Neural-network predictions

We ran ML-r2SCAN meta-GGA on OsRu2CeB2 (No. 1) and found that its elastic tensor component C13 is 152 GPa.

We ran ML-r2SCAN meta-GGA on PtNi8Zr3 (No. 160) and found that its elastic tensor component C13 is 128 GPa.

When YLu15O24 (No. 5) is calculated with ML-r2SCAN meta-GGA, the elastic tensor component C13 is 113 GPa.

When Ag2CuMnSe8 (No. 11) is calculated with ML-r2SCAN meta-GGA, the elastic tensor component C13 is 27 GPa.

We ran ML-r2SCAN meta-GGA on La2PdP2 (P63/mmc) and found that its elastic tensor component C13 is 62 GPa.

When La4Ge2I3 (No. 164) is calculated with ML-r2SCAN+rVV10, the elastic tensor component C13 is 12 GPa.

We ran ML-r2SCAN meta-GGA on PtSc2Ge2 (No. 12) and found that its elastic tensor component C13 is 73 GPa.

We ran ML-r2SCAN meta-GGA on Rb2ZnO2 (P21/c) and found that its elastic tensor component C13 is 28 GPa.

We ran ML-r2SCAN meta-GGA on AlAg6Zn (No. 187) and found that its elastic tensor component C13 is 74 GPa.

We ran ML-r2SCAN+rVV10 on Rb3PS4 (No. 62) and found that its elastic tensor component C13 is 14 GPa.

We ran ML-r2SCAN meta-GGA on Ir5Ru6W (No. 65) and found that its elastic tensor component C13 is 226 GPa.

When Sn2In2S5 (No. 12) is calculated with ML-r2SCAN+rVV10, the elastic tensor component C13 is 21 GPa.